Surrogate-model predictions

{"formula": "Fd-3m LaRu2(100) on P6/mmm ScB2(11-20)", "xc": "surrogate r2SCAN+rVV10", "W_sep [J/m2]": 4.2}
{"formula": "F-43m CuBr(110) on P4mm BaTiO3(110)", "xc": "surrogate r2SCAN+rVV10", "W_sep [J/m2]": 0.8}
{"formula": "P63mc AlN(10-10) on P-3m1 SrZn2P2(10-11)", "xc": "surrogate r2SCAN+rVV10", "W_sep [J/m2]": 1}
{"formula": "P63/mmc Zr2InN(10-10) on P63/mmc Co(10-10)", "xc": "surrogate r2SCAN+rVV10", "W_sep [J/m2]": 2.3}
{"formula": "tetragonal Mo5Si3(110)/pyrite-type CuS2(110)", "xc": "surrogate r2SCAN+rVV10", "W_sep [J/m2]": 3.4}
{"formula": "hexagonal Nb3S4(11-20)/cementite-type Cr3C(010)", "xc": "surrogate r2SCAN+rVV10", "W_sep [J/m2]": 3.2}
{"formula": "rutile IrO2(101)/β′-NbRu(101)", "xc": "surrogate r2SCAN+rVV10", "W_sep [J/m2]": 4.7}
{"formula": "tetragonal SrGa4(112)/cubic HfRu(110)", "xc": "surrogate r2SCAN+rVV10", "W_sep [J/m2]": 2.7}